# Neural-network predictions (not simulated directly)

When AlSb(BO3)2 in C2 is calculated with ML-r²SCAN, the predicted band gap is 4.76 eV.
When the (11-20) surface plane of potassium chloride (KCl2) in #176 is calculated with ML-r²SCAN+rVV10, the γ_surf is 0.20 J m-2.
When Pt(001) on TiC(001) (rock salt structure) is calculated with ML-r²SCAN+rVV10 (remark: this method failed a lab check), the work of interfacial separation per unit area is 3.59 J m-2.
We ran ML-r²SCAN with hybrid band edges on a film of SmO0.91N0.39 on 4H-SiC (remark: a learned potential made the glass; this method failed a lab check; 4f levels left out) and found that its conduction band discontinuity (barrier for electrons) is -0.54 eV.
We ran ML-r²SCAN+rVV10 on S52Sb32Ge12Se4 glass (remark: a learned potential made the glass) and found that its volumetric mass density is 3.97 g/cc.
We ran ML-GGA-PBEsol on aluminum titanium nitride (Al3TiN4) in #221 and found that its electrical resistivity at 300 K is 15.1 micro-ohm cm.
We ran ML-r²SCAN+rVV10 on TiN(001) on B-ended MgB2(10−14) (aluminium diboride structure) (remark: this method failed a lab check) and found that its work of interfacial separation per unit area is 1.52 J m-2.
When the interchange of one Ge atom and one Au atom in Au2Ge2O7 in #12 (charge: 0) is calculated with ML-r²SCAN, the antisite pair formation energy (nearby sites) is 2.31 eV.
When In0.57Sn0.39Zn0.04O1.675 glass is calculated with ML-r²SCAN (remark: a learned potential made the glass), the zero-frequency dielectric constant is 15.6.
We ran ML-r²SCAN on the (110) surface plane of RaLaAlGeO6 in #216 and found that its γ_surf is 1.14 J m-2.
We ran ML-r²SCAN on lanthanum manganese scandium sulfide (La2MnScS6) in #14 and found that its ε_∞ is 9.5.
When Rh3Al2Si in P21/c is calculated with ML-r²SCAN, the bulk modulus B is 204 GPa.